Machine-learning estimates, not calculations

{"formula": "monoclinic hafnium oxide", "case": "Zr_Hf–Nb_Hf complex", "xc": "ML-HSE06", "pair binding energy for neutral pair from neutral constituents (isolated defects minus complex) [eV]": 0}
{"formula": "α-alumina", "case": "K_i–V_O complex", "xc": "ML-HSE06", "pair binding energy for V_O^{1-} + K_i^{1+} → (V_O–K_i)^{0} (isolated defects minus complex) [eV]": 2.32}
{"formula": "4H-silicon carbide", "case": "Mn_Si–B_C complex", "xc": "estimated HSE06", "pair binding energy for B_C^{1+} + Mn_Si^{1+} → (B_C–Mn_Si)^{2+} (isolated defects minus complex) [eV]": 1.03}
{"formula": "monoclinic gallium oxide", "case": "Mo_Ga–B_Ga complex", "xc": "ML-HSE06", "pair binding energy for B_Ga^{0} + Mo_Ga^{1+} → (B_Ga–Mo_Ga)^{1+} (isolated defects minus complex) [eV]": 0.22}